Fe1 Ge2 S8 (001) (P-4n2, no. 118), from the bulk band edges by ML-r2SCAN -> ionisation energy 5.76 eV